Machine-learning estimates, not calculations

Lu (10-10) deposited on ScB2 (11-20) by ML-r2SCAN+rVV10 → work of separation W_sep 4.1 J/m2